Properties predicted by machine learning for known or invented materials (not calculations)

Compound	Symmetry	Case	Functional	Result
monoclinic YO(OH)	-	-	ML-DFT-r2SCAN	energy separation between the two lowest conduction bands 0.9 eV
Be16Cr8B16Ru3W	P-6m2	-	ML-DFT-r2SCAN	logarithmic derivative of the magnetic moment with respect to volume 5.5
trigonal Sr₃HfTe₂F₆	P-3m1	-	ML-r2SCAN+rVV10	energy of cohesion 5.4 eV atom⁻¹
trigonal NiSnF₆	P-31c	-	ML-r2SCAN+U	m* of holes parallel to the (001) plane 25 m₀
RbHoSe2	R-3m	-	ML-r2SCAN+rVV10	vibrational contribution to the free energy at 100 K 14 meV per atom
orthorhombic BaMnSn₂	Pbam	-	ML-DFT-r2SCAN	ferromagnetic stabilization energy relative to the lowest competing magnetic order -33 meV per magnetic atom
K6Ti2O7	P21/c	-	ML-r2SCAN with spin–orbit coupling	band gap Eg including spin-orbit coupling (r2SCAN) 4.1 eV
AgIn5Te8	P-42m	-	ML-r2SCAN+rVV10	vibrational contribution to the free energy at 100 K 9 meV per atom
Hf2Zn2P	P-3m1	-	ML-DFT-r2SCAN	atomic volume 17 A^3/atom
TiFe2Ag3Pd2Pt	Immm	-	ML-DFT-r2SCAN	density ρ 11 g/cm³
PrOs2C2	Fddd	-	ML-DFT-r2SCAN	imaginary dielectric function ε2 (interband only) at 0.5 eV 33
monoclinic Y(SO₄)(OH)	P2₁/c	-	ML-DFT-HSE06	Δn 0.03
rhombohedral RbPd₂S₃	R-3m	-	ML-r2SCAN+rVV10	energy separation between the two lowest conduction bands 0.5 eV
orthorhombic Zr₄Ti₃MnAg₄	Cmmm	-	ML-DFT-r2SCAN	fraction of incident sunlight absorbed by an opaque specimen 39 %
orthorhombic LiBiUS₄ (110) surface	Imma	from the bulk band edges	ML-DFT-HSE06	E_vac − E_CBM 3.9 eV
Ga2InVSe4	I-4	-	ML-r2SCANh	magnetization M 0.15 Bohr magnetons per atom